Output of a DFT surrogate for real and hypothetical materials (not first-principles results):

With ML-HSE06, we obtain for a Fe(Li) center in RbLiMoO4 in Cc (remark: further charges may be stable) a (0/−1) level relative to the valence band maximum of 5.83 eV.
With ML-HSE06, we obtain for S vacancy in ZnS in R32 (remark: further charges may be stable) a (0/−1) level relative to the valence band maximum of 2.88 eV.
With ML-r²SCAN with HSE06 band edges, we obtain for a Mn(Sc) center in AgScO2 in R-3m (remark: further charges may be stable) a (0/−1) level relative to the valence band maximum of 2.36 eV.
With ML-HSE06, we obtain for a C(As) center in MgSiAsP in Cc (remark: further charges may be stable) a (0/−1) level relative to the valence band maximum of 0.14 eV.
Calculations on C on N's site in HfTi2N4 in Aea2 with ML-r²SCAN with HSE06 band edges (remark: further charges may be stable) yield a (0/−1) level relative to the valence band maximum of 0.29 eV.
With ML-HSE06, we obtain for La vacancy in LaAl3As4 in P-43m (remark: further charges may be stable) a (0/−1) level relative to the valence band maximum of 0.51 eV.
Calculations on La on Al's site in BaLaAlTiO6 in P4/nmm with ML-DD-RSH-CAM (remark: further charges may be stable) yield a (0/−1) level relative to the valence band maximum of 4.88 eV.
Calculations on a V(N) center in LaGa7N8 in Cm with ML-r²SCAN with HSE06 band edges (remark: further charges may be stable) yield a (0/−1) level relative to the valence band maximum of 2.73 eV.